Estimates for ideal, clean interfaces

We ran ML-r2SCAN+rVV10 on tetragonal TaMoN(001) on rhombohedral Bi2GeTe4(0001) (remark: this method failed a lab check: work of separation) and found that its work of separation W_sep is 0.74 J m⁻².